Approximate values from a learned model for materials that may not exist (not first-principles results):

With ML-HSE06, we obtain for Ag2CrAlO4 in P-3m1 an index of refraction (n) of 2.33.